Estimated by a model fitted to DFT

compound & theory & remark & work of separation [J/m²] \\
\hline
zirconium dihydride (101) (I4/mmm)/Zr5Te6 (10-10) (P-3m1) interface & surrogate r²SCAN+rVV10 & - & 1.2 \\
I-42m V3S(100) on P4/mmm TaRu(101) & surrogate r²SCAN+rVV10 & - & 4 \\
thorium oxysulfide (001) (P4/nmm)/gold(III) oxide (110) (Fdd2) interface & surrogate r²SCAN+rVV10 & - & 2.5 \\
P-6m2 MoC(10-10) on Pm-3m BaSnO3(100) & surrogate r²SCAN+rVV10 & this method failed a lab check: work of separation & 1.8 \\
ZrNi3 (10-10) (P6_3/mmc)/sodium telluride (111) (Fm-3m) interface & surrogate r²SCAN+rVV10 & this method failed a lab check: work of separation & 1.1 \\
Ca3SiO (001) (Pnma)/SiC2N4 (110) (Pn-3m) interface & surrogate r²SCAN+rVV10 & - & 1.3 \\
Co2MnSi (111) (Fm-3m)/niobium monoboride (010) (Cmcm) interface & surrogate r²SCAN+rVV10 & - & 5.2 \\
copper monotelluride (001) (Pmmn)/silicon (111) (Fd-3m) interface & surrogate r²SCAN+rVV10 & this method failed a lab check: work of separation & 1 \\
SrSi6N8 (110) (Imm2)/LSO (20-1) (C2/c) interface & surrogate r²SCAN+rVV10 & - & 2.3 \\
silver (111) (Fm-3m)/nickel titanate (0001) (R-3) interface & surrogate r²SCAN+rVV10 & this method failed a lab check: work of separation & 1.3 \\
silver (001) in contact with rhombohedral MoB2-structured molybdenum diboride (01−12) & surrogate r²SCAN+rVV10 & this method has passed no lab check, and failed one on pairs that react & 2.4 \\
pentatitanium trisilicide (10-11) (P6_3/mcm)/SrCuAs (11-20) (P6_3/mmc) interface & surrogate r²SCAN+rVV10 & this method failed a lab check: work of separation & 1.9 \\
niobium carbide (100) (Fm-3m)/nickel carbide (10-14) (R-3c) interface & surrogate r²SCAN+rVV10 & - & 3.4 \\
yttrium sesquicarbide (100) (I-43d)/rhodium (100) (Fm-3m) interface & surrogate r²SCAN+rVV10 & - & 3.4 \\
BaNb7O9 (001) (P4/mmm)/terbium arsenide (100) (Fm-3m) interface & surrogate r²SCAN+rVV10 & - & 1.7 \\
Pnma CoB(110) on Fm-3m Al(100) & surrogate r²SCAN+rVV10 & - & 3.6 \\